Machine-learning estimates, not calculations

| Compound | Case | Theory | Remark | Result |
|---|---|---|---|---|
| monoclinic HfO2 | extra Cr atom between lattice sites adjacent to substitutional W on the Hf site | ML-predicted HSE06 | shallow levels aren't counted | position of the -2/-3 level above the VBM 5.44 eV |
| 4H-SiC | F_Si-Te_C complex | ML-HSE06 | shallow levels aren't counted | energy of the -1/-2 transition above the valence band top 3 eV |